Machine-learning estimates, not calculations

According to estimated HSE, a complex of an interstitial copper atom and an oxygen vacancy in monoclinic HfO2 has a pair binding energy (V_{O} (q = 0) + Cu_{i} (q = 0) -> (V_{O}-Cu_{i}) (q = 0), energy cost of separating the pair) of 1.71 eV.